ML estimates for known or invented materials:

CuF3 (R-3c)
functional: ML-r²SCAN
remark: without LO-TO splitting
top optical phonon: 563 cm⁻¹